Neural-network predictions for materials that may not exist (not simulated directly):

With ML-r²SCAN+rVV10 with HSE06 band edges, we obtain for a film of V(110) on B$_2$O$_3$(01$\bar{1}$1) an electron barrier height of 3.23 eV.
Calculations on a film of Pt(111) on KTaO$_3$(110) with ML-r²SCAN+rVV10 with HSE06 band edges yield an electron barrier height of 0.33 eV.
With ML-r²SCAN+rVV10 with HSE06 band edges, we obtain for a film of Cu$_3$Au(111) on Sc$_2$Si$_2$O$_7$(111) an electron barrier height of 2.34 eV.
With ML-r²SCAN+rVV10 with HSE06 band edges, we obtain for a film of Pb(111) on LaInO$_3$(001) an electron barrier height of 1.46 eV.